Note: every value here is a machine-learned estimate of the named method's result; none was calculated or measured. Some random noise has been added.

ML-predicted HSE06 puts the binding energy (neutral pair from neutral constituents, > 0 is attractive) for the (Oᵢ + Scᵢ) complex in sinoite (disilicon dinitride oxide) at 5.3 eV.
Checked the ML-predicted r2SCAN work of separation for Al (001) on MgB<sub>2</sub> (10-11) with B impurities at 1.3e15 cm⁻² between them (remark: not checked against measurements) and got 2.4 J/m².
ML-predicted HSE06 | a Sb dopant on a N site paired with a Cd dopant on an Al site in AlN (aluminium nitride) | binding energy E_b (neutral pair from neutral constituents, energy released on pairing) | about 1.5 eV
When the Sc_i defect at the interface of SiGe (110) with an overlayer of Sb (remark: an idealized interface) is treated with ML-predicted r2SCAN, the segregation energy per dopant atom is -2.01 eV.
Result for a $\mathrm{Zn_{i}}$-$\mathrm{Zr_{i}}$ pair in 2H-WSe$_{2}$, ML-predicted HSE06 level, association energy (energy released on pairing) for neutral pair from neutral constituents: 1.18 eV.
At the ML-predicted r2SCAN level, the segregation energy (best interface site versus semiconductor bulk, negative values favour pile-up) for the Ca/Si (001) heterointerface hosting the Pd_i defect (remark: an idealized interface) is -2.30 eV.
For reference, the ML-predicted r2SCAN segregation energy per atom (most stable interface position minus a position inside the semiconductor) for interstitial Ta at the a-HfO<sub>1.22</sub>N<sub>0.52</sub>/SiGe (001) interface (remark: an idealized interface; a learned potential made the glass) is -3.1 eV.
As for As on O's site next to Ti on Al's site in rhombohedral LaAlO3 (R-3c), the association energy for neutral defects (positive means attraction) with ML-predicted HSE06 comes out at about 3.62 eV.
Going by ML-predicted r2SCAN, the dopant segregation energy (positive if the dopant prefers the semiconductor interior to every interface site) for the LaOs<sub>2</sub>/Si (111) heterointerface hosting an interstitial Cl atom (remark: an idealized interface) should be -3.1 eV.
Entry for interstitial Cl next to interstitial S in diamond cubic Si (Fd-3m): ML-predicted HSE06 complex binding energy (isolated defects minus complex) for neutral pair from neutral constituents = 0.26 eV.
Turning to Au on In's site next to H on O's site in InGaZnO4 (P2/m, an ordered alloy), the ML-predicted HSE06 binding energy of the complex (energy cost of separating the pair) for neutral pair from neutral constituents amounts to 0.6 eV.
With ML-predicted r2SCAN, the relaxed separation work (lower of the values for leaving the impurity on the film or on the substrate) for an interface holding 13.8 atoms/nm² of H between NiAl (110) and B-terminated ZrB<sub>2</sub> (0001) (remark: not checked against measurements) is about 0.65 J/m².
